Properties predicted by machine learning for real and hypothetical materials (not first-principles results).

Crystal, Space group, Functional, Predicted bandgap [eV]
AlZr3N5, P63/mmc, ML-r²SCAN, 0.37